a-Ni₅₆Co₅B₃₉ (at.%)
functional: ML-DFT-r2SCAN
remark: a learned potential made the glass
mean bond length: 2.287 Å

melt-quenched amorphous (SiO₂)₀.₇₉₅(B₂O₃)₀.₁₀₈(P₂O₅)₀.₀₉₆
functional: ML-r2SCAN+rVV10
remark: a learned potential made the glass
mean bond length: 1.569 Å

amorphous Ta51Hf23Zr18Si8 oxide
functional: ML-r2SCAN+rVV10
remark: a learned potential made the glass
mean bond length: 2.013 Å

melt-quenched amorphous (TeO₂)₀.₆₀₈(TiO₂)₀.₂₀₆(WO₃)₀.₁₅₅(Al₂O₃)₀.₀₃₁
functional: ML-r2SCAN+rVV10
remark: a learned potential made the glass
mean bond length: 1.919 Å

amorphous Sn51In27Si22 oxide
functional: ML-r2SCAN+rVV10
remark: a learned potential made the glass
mean bond length: 2.016 Å

a-Ta₅₁Co₁₀B₂₅P₁₄ (at.%)
functional: ML-DFT-r2SCAN
remark: a learned potential made the glass
mean bond length: 2.660 Å

amorphous Sb58Y19Mg23
functional: ML-DFT-r2SCAN
remark: a learned potential made the glass
mean bond length: 2.940 Å

melt-quenched amorphous Cr₄₃Si₃₆H₂₁ (at.%, mass density 1.862 g cm⁻³)
functional: ML-r2SCAN+rVV10
remark: a learned potential made the glass
mean bond length: 2.226 Å

amorphous Ge37Sb34Te22Se7
functional: ML-r2SCAN+rVV10
remark: a learned potential made the glass
mean bond length: 2.697 Å

melt-quenched amorphous (MgO)₀.₄₃₇(SiO₂)₀.₃₄₅(CaO)₀.₂₀₃(B₂O₃)₀.₀₁₅
functional: ML-r2SCAN+rVV10
remark: a learned potential made the glass
mean bond length: 1.994 Å

melt-quenched amorphous (TiO₂)₀.₇₅(Nb₂O₅)₀.₂₅
functional: ML-r2SCAN+rVV10
remark: a learned potential made the glass
mean bond length: 1.949 Å

amorphous Ge52Ga15Te33
functional: ML-r2SCAN+rVV10
remark: a learned potential made the glass
mean bond length: 2.581 Å

melt-quenched amorphous Si₁₇Sb₂₈Se₅₅ (at.%)
functional: ML-r2SCAN+rVV10
remark: a learned potential made the glass
mean bond length: 2.497 Å

melt-quenched amorphous (TeO₂)₀.₇₇₃(La₂O₃)₀.₁₆(Al₂O₃)₀.₀₆₇
functional: ML-r2SCAN+rVV10
remark: a learned potential made the glass
mean bond length: 2.165 Å

melt-quenched amorphous (HfO₂)₀.₉₀₁(Ta₂O₅)₀.₀₄₉(Al₂O₃)₀.₀₄₉
functional: ML-r2SCAN+rVV10
remark: a learned potential made the glass
mean bond length: 2.076 Å

melt-quenched amorphous Si₀.₉₅La₀.₀₅O₁.₀₇₁N₀.₆₀₃
functional: ML-r2SCAN+rVV10
remark: a learned potential made the glass
mean bond length: 1.744 Å

melt-quenched amorphous (TiO₂)₀.₆₁₉(HfO₂)₀.₃₆₅(Al₂O₃)₀.₀₁₅
functional: ML-r2SCAN+rVV10
remark: a learned potential made the glass
mean bond length: 2.006 Å

amorphous W69Ni31
functional: ML-DFT-r2SCAN
remark: a learned potential made the glass
mean bond length: 2.757 Å

melt-quenched amorphous (Ga₂O₃)₀.₃₀₇(ZnO)₀.₄₈₄(SnO₂)₀.₂₀₉
functional: ML-r2SCAN+rVV10
remark: a learned potential made the glass
mean bond length: 1.958 Å

melt-quenched amorphous (Al₂O₃)₀.₄₂₉(HfO₂)₀.₃(TiO₂)₀.₂₇₁
functional: ML-r2SCAN+rVV10
remark: a learned potential made the glass
mean bond length: 1.917 Å

amorphous B75La25 oxide
functional: ML-r2SCAN+rVV10
remark: a learned potential made the glass
mean bond length: 1.913 Å

amorphous Ti56Si23Zr21 oxide
functional: ML-r2SCAN+rVV10
remark: a learned potential made the glass
mean bond length: 1.925 Å

amorphous Hf65Si28W7 oxide
functional: ML-r2SCAN+rVV10
remark: a learned potential made the glass
mean bond length: 1.982 Å

amorphous Ga53W24Zn23 oxide
functional: ML-r2SCAN+rVV10
remark: a learned potential made the glass
mean bond length: 1.886 Å